Values estimated by a neural network for real and hypothetical materials (not simulated directly).

At the ML-r²SCAN+rVV10 level, PtSe$_2$(0001) [P$\bar{3}$m1] grown on HfO$_2$(111) [Fm$\bar{3}$m] shows a d$_{min}$ (film–substrate) of 3.08 angstrom.
According to ML-DFT-r2SCAN, monoclinic Mg(HSO$_3$)$_2$ (space group P2$_1$/c) has an E of 56 GPa.
According to ML-DFT-r2SCAN, rhombohedral Sn$_2$Hg$_2$Ir$_2$Rh (space group R$\bar{3}$m) has an unscreened Drude ħω_p of 4.80 eV.
According to ML-DFT-r2SCAN, monoclinic Zn$_2$HfO$_4$ (space group C2/m) (300 K) has a median mean free path of heat-carrying phonons of 81 nm.
According to ML-DFT-r2SCAN, hexagonal Sm$_3$V$_4$Au$_3$S$_9$ (space group P6$_3$/mmc) has a phonon free energy F$_{ph}$(100 K) of 32.6 meV/atom.
At the ML-DFT-r2SCAN level, orthorhombic Cd$_2$CO$_4$ (space group Fddd) shows a crystal density of 5.81 g/cm^3.
At the ML-r²SCAN with spin–orbit coupling level, tetragonal KCsCaCl$_4$ (space group I4mm) shows a spin-splitting energy ΔE (VB) of 0.19 meV.
At the ML-r²SCAN+rVV10 level, triclinic C$_2$H$_6$SnO$_2$SbS$_2$ (space group P$\bar{1}$) shows a hole density-of-states effective mass of 4.3 m₀.
At the ML-DFT-r2SCAN level, KNaLaBiO5 (space group P21/m) (at 300 K) shows a percentage share of four-phonon interactions in the scattering of heat-conducting phonons of 12.4.
According to ML-DFT-r2SCAN, RaSr6Mg3W3O19 (space group P-4) has a Debye temperature from the mean lattice vibrational frequency of 620 K.
According to ML-DFT-r2SCAN, rhombohedral In$_4$Ag$_3$ (space group R$\bar{3}$m) has a stiffness coefficient c$_{33}$ of 91 GPa.
At the ML-DFT-HSE06 level, tetragonal TlSn$_2$Cl$_5$ (space group P4/m) shows an estimated smallest direct gap including spin–orbit coupling (SOC) of 3.65 eV.